Approximate values from a learned model

| Formula | Symmetry | Theory | Volume [Å³ per atom] |
|---|---|---|---|
| CoBiSb | P21/c | ML-r²SCAN | 21.4 |